Estimated by a model fitted to DFT

Formula  Functional  Remark  Result
Fm-3m Au (110)/I4/m Nb5Se4 (100) junction  estimated r2SCAN+rVV10  -  work per unit area to separate the interface into two free surfaces 1.39 J m-2
P42/mmc PtS (101)/P21 HfZrO4 (001) [ferroelectric hafnia (100)] junction  estimated r2SCAN+rVV10  -  work per unit area to separate the interface into two free surfaces 1.1 J m-2
Fm-3m RbCl (100)/I41/a CaWO4 (001) junction  estimated r2SCAN+rVV10  -  work per unit area to separate the interface into two free surfaces 0.31 J m-2
I-42d SiO2 (001)/P42/mmc PtS (001) junction  estimated r2SCAN+rVV10  -  work per unit area to separate the interface into two free surfaces 1.25 J m-2
Cmcm TaB(001) on Pm-3n V3Si(100)  estimated r2SCAN+rVV10  -  work per unit area to separate the interface into two free surfaces 4.39 J m-2
Fd-3m C(111) on Cmcm InVO4(010)  estimated r2SCAN+rVV10  -  work per unit area to separate the interface into two free surfaces 2.31 J m-2
I4/mmm Y2BiO2 (103)/Pm-3m HoTl (110) junction  estimated r2SCAN+rVV10  -  work per unit area to separate the interface into two free surfaces 1.45 J m-2
Fm-3m HfB12 (111)/P6/mmm HfB2 (0001) junction  estimated r2SCAN+rVV10  -  work per unit area to separate the interface into two free surfaces 8.65 J m-2
P63/mmc PtSb (10-10)/I4/mmm BaO2 (001) junction  estimated r2SCAN+rVV10  this method failed a lab check: work of separation  work per unit area to separate the interface into two free surfaces 0.39 J m-2
R-3m Sb (0001)/P63/mmc Zr (0001) junction  estimated r2SCAN+rVV10  -  work per unit area to separate the interface into two free surfaces 1.8 J m-2
I41md TaP (001)/I-42d CdSnP2 (110) junction  estimated r2SCAN+rVV10  this method failed a lab check: work of separation  work per unit area to separate the interface into two free surfaces 3.26 J m-2
Pm-3m TmTl (100)/P-31m Ta2N (0001) junction  estimated r2SCAN+rVV10  -  work per unit area to separate the interface into two free surfaces 3.74 J m-2
Im-3m Li(110) on Pnma SrCaSi(100)  estimated r2SCAN+rVV10  this method failed a lab check: work of separation  work per unit area to separate the interface into two free surfaces 0.9 J m-2
C2/m TaSb2(10-1) on Pm-3m TbHg(100)  estimated r2SCAN+rVV10  -  work per unit area to separate the interface into two free surfaces 2.51 J m-2
C2/m TaSb2(001) on F-43m TiCoSb(110)  estimated r2SCAN+rVV10  this method failed a lab check: work of separation  work per unit area to separate the interface into two free surfaces 2.75 J m-2
I4/mmm WSi2 (101)/P-62m Pd2Si (0001) junction  estimated r2SCAN+rVV10  -  work per unit area to separate the interface into two free surfaces 3.16 J m-2
Cmcm CaAg (010)/R-3c AlF3 (10-14) junction  estimated r2SCAN+rVV10  this method failed a lab check: work of separation  work per unit area to separate the interface into two free surfaces 0.91 J m-2
Fm-3m Cu (110)/Fdd2 PtF4 (110) junction  estimated r2SCAN+rVV10  this method failed a lab check: work of separation  work per unit area to separate the interface into two free surfaces 2.45 J m-2
P4mm PbTiO3(210) on P-4m2 AlInAs2(100) [zincblende (110)]  estimated r2SCAN+rVV10  -  work per unit area to separate the interface into two free surfaces 0.97 J m-2
Pm-3m ScPt(110) on P63/mmc Ru(0001)  estimated r2SCAN+rVV10  -  work per unit area to separate the interface into two free surfaces 3.74 J m-2
Pmmn Cu3Ge (100)/Cmcm TaB (010) junction  estimated r2SCAN+rVV10  -  work per unit area to separate the interface into two free surfaces 3.91 J m-2
Cmcm AgCuS (110)/R-3m RbLaS2 (10-11) junction  estimated r2SCAN+rVV10  -  work per unit area to separate the interface into two free surfaces 0.75 J m-2
Pm-3m YPd3 (100)/Pm-3m ScRh3 (110) junction  estimated r2SCAN+rVV10  -  work per unit area to separate the interface into two free surfaces 3.74 J m-2
Zr(0001) on N-ended MoN(11−20) (δ-MoN structure)  estimated r2SCAN+rVV10  this method has passed no lab check, and failed one on pairs that react  reversible work per unit area to separate the interface into two free surfaces 4.43 J m-2
P-6m2 WN (10-10)/C2221 BaNb2O6 (021) junction  estimated r2SCAN+rVV10  this method failed a lab check: work of separation  work per unit area to separate the interface into two free surfaces 0.38 J m-2
P4/mmm TiAl (101)/Pm-3m YbIn (110) junction  estimated r2SCAN+rVV10  -  work per unit area to separate the interface into two free surfaces 2.36 J m-2
P63/mmc MoSe2 (0001)/P63mc MgTe (10-10) junction  estimated r2SCAN+rVV10  -  work per unit area to separate the interface into two free surfaces 0.25 J m-2
P-62m CaAgAs (10-10)/F-43m InAs (111)A junction  estimated r2SCAN+rVV10  -  work per unit area to separate the interface into two free surfaces 1.24 J m-2
I4/mmm Pt2Si(101) on Pnma CaH2(001)  estimated r2SCAN+rVV10  this method failed a lab check: work of separation  work per unit area to separate the interface into two free surfaces 1.61 J m-2
Fm-3m VH2 (110)/Pm-3m Ni3Ge (110) junction  estimated r2SCAN+rVV10  -  work per unit area to separate the interface into two free surfaces 3.6 J m-2
Pnma PdSi (011)/Pnma Ni2Ge (100) junction  estimated r2SCAN+rVV10  -  work per unit area to separate the interface into two free surfaces 2.5 J m-2
P21/c Co2Al9 (001)/Fm-3m VH2 (110) junction  estimated r2SCAN+rVV10  -  work per unit area to separate the interface into two free surfaces 2.64 J m-2